Estimated by a model fitted to DFT

We ran ML-estimated r2SCAN+rVV10 on the Bi(0001)/K2NiF4-structured Sr2TiO4(001) interface (remark: this method failed a lab check: a work of adhesion's change between two substrates) and found that its ideal work of separation is 0.36 J/m².
We ran ML-estimated r2SCAN+rVV10 on Cmcm ZrSi2(010) on P4132 Ta3Al2C(100) and found that its ideal work of separation is 4.26 J/m².
We ran ML-estimated r2SCAN+rVV10 on a hexagonal Pt2Si3(0001)/tetragonal Ta3B2(110) stack and found that its ideal work of separation is 4.28 J/m².
When Fddd TiGe2(111) on P63/mmc Ta3AlC2(0001) is calculated with ML-estimated r2SCAN+rVV10, the ideal work of separation is 3.78 J/m².